{"formula": "SnNaLa3S7", "sg": "P6_3", "xc": "ML-DFT (r2SCAN)", "static permittivity": 16.2}
{"formula": "Ag with Ga in solid solution (850 K)", "xc": "ML-DFT (r2SCAN)", "free energy of segregation to grain boundaries [eV]": -0.19}
{"formula": "glassy GeSbSe (atomic ratio Ge:Sb:Se = 29:25:46)", "xc": "ML-hybrid DFT (HSE06)", "remark": "a learned potential made the glass", "predicted gap without tail states [eV]": 1.59}
{"formula": "AlPd(110) slab", "sg": "Pnma", "xc": "ML-DFT (r2SCAN)", "surface energy [J/m2]": 1.46}
{"formula": "Sc6HfP7", "sg": "Pmma", "xc": "ML-DFT (r2SCAN)", "phonon-limited resistivity at 300 K [μΩ cm]": 19.0}
{"formula": "lanthanum(001) on TaN-terminated tantalum nitride (0001) (ε-TaN structure)", "xc": "ML-r²SCAN+rVV10", "remark": "this method failed a lab check", "work of separation [J/m²]": 3.52}
{"formula": "Tl3AlY12O4", "sg": "Ibam", "xc": "ML-DFT (r2SCAN)", "phonon-limited resistivity at 300 K [μΩ cm]": 90}
{"formula": "La4Si2O7Te3", "sg": "I4_1/amd", "case": "C substituting for Te (C_Te), at the allowed chemical potentials that minimize its formation energy", "xc": "ML-r²SCAN with HSE06 band edges", "remark": "further charges may be stable", "formation energy with Fermi level in mid gap [eV]": 4.48}
{"formula": "silver gallium selenide (101)/ferroelectric orthorhombic hafnium oxide (100) interface", "xc": "ML-r²SCAN+rVV10 with HSE06 band edges", "valence offset (film less substrate) [eV]": 3.18}
{"formula": "ThSrS3(100) slab", "sg": "Pnma", "case": "from the bulk band edges", "xc": "ML-DFT (r2SCAN)", "ionization energy [eV]": 6.22}
{"formula": "RhMg5(001) slab", "sg": "C2/m", "xc": "ML-DFT (r2SCAN)", "work function [eV]": 3.40}
{"formula": "Li4P2S6", "sg": "P-3m1", "case": "N on S's site", "xc": "ML-r²SCAN with HSE06 band edges", "remark": "further charges may be stable", "transition level above valence band (+1/0) [eV]": 0.41}
{"formula": "AlCo5B4", "sg": "Imm2", "xc": "ML-DFT (r2SCAN)", "plasma frequency [eV]": 2.80}
{"formula": "film of MoNi4 on 4H-SiC(0001)", "xc": "ML-r²SCAN with HSE06 band edges", "remark": "this method failed a lab check", "electron barrier [eV]": 1.54}
{"formula": "CrSBr (chromium sulfide bromide)", "sg": "P-3m1", "case": "(0001) face", "xc": "ML-r²SCAN+rVV10", "surface energy [J/m2]": 0.13}
{"formula": "Ga2Au8Cr", "sg": "Pmmm", "xc": "ML-DFT (r2SCAN)", "plasma frequency [eV]": 5.07}
{"formula": "Li5H4F", "sg": "R-3m", "xc": "ML-DFT (r2SCAN)", "static permittivity": 11.2}
{"formula": "TaInZn2S6", "sg": "R3", "xc": "ML-DFT (r2SCAN)", "predicted band gap [eV]": 1.11}
{"formula": "boron arsenide (110)/KErTe2(10-11) interface", "xc": "ML-r²SCAN+rVV10 with HSE06 band edges", "remark": "4f levels left out", "valence offset (film less substrate) [eV]": 0.16}
{"formula": "bcc calcium", "case": "dilute Ge impurity", "xc": "ML-DFT (r2SCAN)", "heat of solution from its element [eV]": -0.88}
{"formula": "titanium monosilicide (110)/trigonal silica(10-10) interface", "xc": "ML-r²SCAN+rVV10", "remark": "this method failed a lab check", "work of separation [J/m²]": 2.45}
{"formula": "PdSrSi", "sg": "Pnma", "xc": "ML-DFT (r2SCAN)", "phonon-limited resistivity at 300 K [μΩ cm]": 49}
{"formula": "La2YbO4Br", "sg": "I23", "case": "T = 300 K", "xc": "ML-DFT (r2SCAN)", "isotopically pure lattice thermal conductivity [W/(m K)]": 3.5}
{"formula": "Ti5Si3 on β-Ga2O3(100)", "xc": "ML-r²SCAN with HSE06 band edges", "remark": "this method failed a lab check", "electron barrier [eV]": 0.14}
{"formula": "SrNa4BaSe4(111) slab", "sg": "P-42m", "xc": "ML-r²SCAN+rVV10", "ionization energy [eV]": 4.22}
{"formula": "YRbS2", "sg": "R-3m", "case": "F substituting for S (F_S)", "xc": "ML-r²SCAN+rVV10 with HSE06 band edges", "remark": "further charges may be stable", "transition level above valence band (+1/0) [eV]": 3.20}
{"formula": "cubic hafnium oxide (110)/tin monoxide (001) interface", "xc": "ML-r²SCAN+rVV10", "remark": "this method failed a lab check", "work of separation [J/m²]": 0.54}
{"formula": "Cr2Si3", "sg": "I4/mmm", "xc": "ML-DFT (r2SCAN)", "bulk modulus [GPa]": 208}
{"formula": "BaxPb1−xHfO3 (x = 0.5)/SrxPb1−xSnO3 (x = 0.5) interface on SrSnO3(001)", "xc": "an ML model of a dielectric-dependent hybrid with spin–orbit coupling", "remark": "this method failed a lab check", "electron barrier from the first layer into the second [eV]": -1.01}
{"formula": "V2ZrCaO8", "sg": "I-4m2", "case": "N substituting for O (N_O)", "xc": "ML-hybrid DFT (HSE06)", "remark": "further charges may be stable", "transition level above valence band (0/-1) [eV]": 1.97}
{"formula": "MoPb in contact with a-SiO2", "xc": "ML-DFT (r2SCAN)", "remark": "a learned potential made the glass", "unrelaxed work of separation [J/m²]": 0.07}
{"formula": "ZrSb", "sg": "R-3m", "xc": "ML-hybrid DFT (HSE06)", "predicted band gap [eV]": 0.00}